ML estimates for possibly hypothetical materials (not simulated directly).

Calculations on cubic Cd18In5AgTe3Se23 (F-43m) (temperature: 300) with ML-DFT-r2SCAN yield an average lattice thermal conductivity κL at 300 K without isotope scattering (Boltzmann transport equation, r2SCAN) of 1.93 W/(m·K).

Calculations on the C_P defect in hexagonal SrCa2Ag3P3 (P6_3/mmc) with ML-r2SCAN with HSE06 band edges (remark: further charges may be stable) yield an acceptor ionization energy (-/0) of 0.00 eV.

Calculations on rhombohedral Zr2Be2InCoPd3 (R3m) with ML-DFT-PBEsol yield an intrinsic resistivity at 300 K of 65 μΩ-cm.

With ML-r2SCAN+rVV10, we obtain for melt-quenched amorphous gallium zirconium yttrium oxynitride (Ga0.74Zr0.13Y0.13O0.703N0.575) (remark: a learned potential made the glass) a density of 5.34 g/cm³.